Values estimated by a neural network for known or invented materials (not first-principles results)

Within ML-DFT (r2SCAN), a Ba₃Y gate on Al₂O₃ (remark: a learned potential made the glass; this method failed a lab check) is found to have an effective metal work function of 3.27 eV.
Within ML-DFT (r2SCAN), MnTi on amorphous HfO2 (remark: a learned potential made the glass; this method failed a lab check) is found to have an effective metal work function of 3.58 eV.